TiInZr<sub>4</sub> (I422, #97)
functional: ML-DFT (r2SCAN)
room-temperature resistivity: 104 micro-ohm cm

CaTaIr (P4/nmm)
functional: ML-DFT (r2SCAN)
room-temperature resistivity: 32.6 micro-ohm cm

SrCaAs (P2<sub>1</sub>3, #198)
functional: ML-DFT (r2SCAN)
room-temperature resistivity: 90 micro-ohm cm

CeSc<sub>2</sub>C<sub>2</sub> (I4/mmm, #139)
functional: ML-DFT (r2SCAN)
room-temperature resistivity: 51 micro-ohm cm

Hf<sub>2</sub>NI<sub>2</sub> (P-3c1, #165)
functional: ML-DFT (r2SCAN)
room-temperature resistivity: 69 micro-ohm cm

Al<sub>2</sub>Mg<sub>6</sub>N (P2/m, #10)
functional: ML-DFT (r2SCAN)
room-temperature resistivity: 16.0 micro-ohm cm

Sc4Nb2Ga3Co5W2 (P4/mmm)
functional: ML-DFT (r2SCAN)
room-temperature resistivity: 44.5 micro-ohm cm

GaAg<sub>6</sub>Mg (P-1, #2)
functional: ML-DFT (r2SCAN)
room-temperature resistivity: 7.0 micro-ohm cm